Machine-learning estimates, not calculations

Au(111) on Al-ended V2AlC(0001) was studied in ML-estimated r2SCAN+rVV10 (remark: this method has passed no lab check, and failed one on pairs that react), where its work of separation equals 3 J/m².
a film of hexagonal PtSb(10-10) on hexagonal LaZn5(11-21) was studied in ML-estimated r2SCAN+rVV10, where its work of separation equals 1.7 J/m².
Within ML-estimated r2SCAN+rVV10, Pbam Y4C5(100) on P6/mmm YSi2(11-20) is found to have a work of separation of 1.2 J/m².
a film of cubic FeRh(100) on tetragonal Nb5Se4(110) was studied in ML-estimated r2SCAN+rVV10, where its work of separation equals 2.2 J/m².
a film of hexagonal YCu5(0001) on cubic NdSe(100) was studied in ML-estimated r2SCAN+rVV10, where its work of separation equals 1.7 J/m².
Within ML-estimated r2SCAN+rVV10, I4/mcm W5Si3(110) on Pm-3m CoAl(110) is found to have a work of separation of 4.2 J/m².
Y(0001) on La2SiO5(−101) was studied in ML-estimated r2SCAN+rVV10 (remark: this method failed a lab check: a work of adhesion's change between two substrates), where its work of separation equals 1.5 J/m².
a film of hexagonal Ru(0001) on orthorhombic PtF4(100) was studied in ML-estimated r2SCAN+rVV10 (remark: this method failed a lab check: work of separation), where its work of separation equals 2.1 J/m².
a film of cubic TbTe(100) on orthorhombic Na2PtO2(011) was studied in ML-estimated r2SCAN+rVV10 (remark: this method failed a lab check: work of separation), where its work of separation equals 0.5 J/m².
Within ML-estimated r2SCAN+rVV10, P63/mmc Ho(0001) on Pm-3m HoHg(111) is found to have a work of separation of 2.5 J/m².
Within ML-estimated r2SCAN+rVV10, a film of cubic Ir(100) on orthorhombic CuSe2(010) is found to have a work of separation of 2.8 J/m².
a film of cubic ZrRu(111) on monoclinic GdTaO4(010) was studied in ML-estimated r2SCAN+rVV10 (remark: this method failed a lab check: work of separation), where its work of separation equals 1.8 J/m².
Within ML-estimated r2SCAN+rVV10, a film of cubic SrTl(111) on trigonal BaMg2Bi2(0001) (remark: this method failed a lab check: work of separation) is found to have a work of separation of 1 J/m².
Within ML-estimated r2SCAN+rVV10, a film of hexagonal CrSb(10-10) on monoclinic Ba3As14(010) (remark: this method failed a lab check: work of separation) is found to have a work of separation of 0.7 J/m².
a film of cubic Cu(111) on cubic YPt3(111) was studied in ML-estimated r2SCAN+rVV10, where its work of separation equals 3.2 J/m².
Within ML-estimated r2SCAN+rVV10, Pt(111) on ZrSi(210) (FeB structure) (remark: this method has passed no lab check, and failed one on pairs that react) is found to have a work of separation of 4.7 J/m².
Within ML-estimated r2SCAN+rVV10, a film of cubic Mo3Ge(100) on cubic BN(100) (remark: this method failed a lab check: work of separation) is found to have a work of separation of 3.6 J/m².
Within ML-estimated r2SCAN+rVV10, a film of tetragonal RuO2(100) on orthorhombic Ta5B6(010) is found to have a work of separation of 3.7 J/m².
a film of cubic Tl2PtCl6(111) on rhombohedral InSe(0001) was studied in ML-estimated r2SCAN+rVV10, where its work of separation equals 0.3 J/m².
a film of cubic Mo3Si(111) on tetragonal In(101) was studied in ML-estimated r2SCAN+rVV10, where its work of separation equals 2.8 J/m².
Within ML-estimated r2SCAN+rVV10, P63/mmc Ti2InN(0001) on I4/mmm TiAl3(112) is found to have a work of separation of 4 J/m².
a film of cubic TiN(100) on tetragonal ThCl4(101) was studied in ML-estimated r2SCAN+rVV10 (remark: this method failed a lab check: work of separation), where its work of separation equals 0.5 J/m².
a film of rhombohedral KYS2(0001) on cubic HgF2(111) was studied in ML-estimated r2SCAN+rVV10, where its work of separation equals 0.7 J/m².
a film of tetragonal TaMoN(001) on cubic Li(100) was studied in ML-estimated r2SCAN+rVV10, where its work of separation equals 1.5 J/m².